Estimates from a network trained on simulations (not first-principles results).

| crystal | space group | theory | estimated lowest direct bandgap [eV] |
|---|---|---|---|
| tetragonal ZrCaBa₂H₂O₄ | P4/mbm | ML-HSE06 hybrid DFT | 4.4 |
| tetragonal Cr₂Ba₂FrH₁₁ | I4/mmm | ML-HSE06 hybrid DFT | 4.2 |